ML-r2SCAN+rVV10 gives amorphous 51TeO$_{2}$–49PbO (mol%) (remark: a learned potential made the glass) a formation energy of -1.2 eV/atom. ML-DFT-r2SCAN predicts that Ca$_{3}$ZnHgO$_{5}$ [Ibam] has a predicted band gap of 1.1 eV.